Surrogate-model predictions

surrogate r2SCAN+rVV10 gives a film of cubic NbC(100) on cubic MgSe₂(100) (remark: this method failed a lab check: work of separation) an ideal work of separation (W_sep) of 0.8 J m-2.
surrogate r2SCAN+rVV10 gives a film of orthorhombic CuSe₂(101) on rhombohedral Ba₂NF(101̄4) (remark: this method failed a lab check: work of separation) an ideal work of separation (W_sep) of 1.08 J m-2.
surrogate r2SCAN+rVV10 gives a film of orthorhombic WTe₂(001) on orthorhombic V₃B₄(112) an ideal work of separation (W_sep) of 0.85 J m-2.
surrogate r2SCAN+rVV10 gives a film of hexagonal Zr₅Ge₃(101̄0) on antifluorite Ir₂P(110) an ideal work of separation (W_sep) of 4.39 J m-2.
surrogate r2SCAN+rVV10 predicts that P-6m2 ZrTe(10-10) on Pm-3m VRh3(100) has an ideal work of separation (W_sep) of 2.33 J m-2.
surrogate r2SCAN+rVV10 predicts that Fm-3m SnTe(110) on Fm-3m RbI(110) has an ideal work of separation (W_sep) of 0.24 J m-2.
surrogate r2SCAN+rVV10 predicts that a film of cubic Laves phase NdMg₂(110) on body-centered cubic K(110) has an ideal work of separation (W_sep) of 0.63 J m-2.
surrogate r2SCAN+rVV10 predicts that a film of orthorhombic K₂PtS₂(011) on rhombohedral CaCN₂(112̄0) has an ideal work of separation (W_sep) of 0.8 J m-2.